ML estimates for materials that may not exist (not simulated directly):

We ran an ML model of a dielectric-dependent hybrid + spin-orbit coupling on the K0.5Na0.5NbO3/Ba0.5Sr0.5TiO3 interface on SrSnO3(001) (remark: this method failed a lab check) and found that its valence band discontinuity ΔE_v (positive if higher in the first layer) is -0.1 eV. We ran ML-r2SCAN on a ZrIr3/GaP(110) stack and found that its interface energy per unit area is 0.4 J/m^2. We ran ML-r2SCAN on the (10-16) face of SnNb3C2 (space group P6_3/mmc) and found that its E_surf is 1.8 J/m^2. We ran ML-r2SCAN on the HfO2/BaTl interface (remark: a learned potential made the glass; this method failed a lab check) and found that its effective metal work function is 3.3 eV. We ran ML-r2SCAN+rVV10 on amorphous 52HfO2–27TiO2–21GeO2 (mol%) (remark: a learned potential made the glass) and found that its formation energy per atom (E_form) is -3.2 eV per atom. We ran an ML model of the bands' velocities (r2SCAN, with PBEsol's spin-orbit correction) on BiSc3Sb2 (space group Cmcm) and found that its r2SCAN plasma frequency is 2.1 eV. We ran ML-r2SCAN+rVV10 on NaLi7Zn8Sb8 (space group F-43m) and found that its hole mass is 0.31 m0. When Cu2UO5 (space group C2) is calculated with ML-r2SCAN, the electron effective mass m* is 7 m0. We ran ML-r2SCAN on W alloyed with Hg (T = 550 K) and found that its Gibbs free energy of grain boundary segregation is -1.8 eV. We ran ML-r2SCAN+rVV10 on SbPO4 (space group Pnma) (at 300 K) and found that its isotopically pure lattice thermal conductivity is 2.3 W m⁻¹ K⁻¹. We ran ML-HSE06 on BiSb3O9 (space group Pnma) and found that its estimated E_gap is 3.6 eV. When the (201) face of Bi2CaO4 (space group C2/m) is calculated with ML-r2SCAN+rVV10, the E_surf is 0.4 J/m^2. We ran an ML model of a dielectric-dependent hybrid + spin-orbit coupling on the LaGa0.25Sc0.75O3/KNbO3 interface on SmScO3(001) (remark: this method failed a lab check) and found that its conduction band discontinuity ΔE_c (positive if higher in the second layer) is -3.4 eV. When Pt6SnIn2 (space group I4mm) is calculated with ML-HSE06, the estimated E_gap is 0.0 eV. We ran ML-r2SCAN on Sr16InFe3O23 (space group R-3c) and found that its estimated E_gap is 0.0 eV. We ran ML-r2SCAN on Li and Cu on each other's sites in LiCu2O3 (space group I-4m2) (charge: 0) and found that its site-exchange energy for two neighboring atoms is 0.3 eV.